These calculated values have been blurred a little, so none is exact

## zinc-blende GaAs, Si on As's site next to interstitial Li
approximate HSE06 results
neutral complex dissociation energy: 2.02 eV

## rhombohedral LaAlO3 in R-3c, substitutional Ca on the La site as a nearest neighbour of a vacancy left by a missing O atom
approximate HSE06 results
transition level above valence band (+1/0): 3.99 eV